Task: estimate the ML-r²SCAN result for crystalline Hf3AlC4 on amorphous SiO2 (remark: a learned potential made the glass; this method failed a lab check).
Answer: effective work function 3.72 eV

Q: What does ML-r²SCAN give for the TaMo/a-ZrO2 interface (remark: a learned potential made the glass; this method failed a lab check)?
A: The effective work function is 3.97 eV.

Task: estimate the ML-r²SCAN result for crystalline Ta3Pd on amorphous HfSiO4 (remark: a learned potential made the glass; this method failed a lab check).
Answer: effective work function 4.21 eV

Q: What does ML-r²SCAN give for the crystalline Hf3VC4/a-HfO2 interface, with 7 O/nm² at the interface (remark: a learned potential made the glass; this method failed a lab check)?
A: The effective work function is 3.75 eV.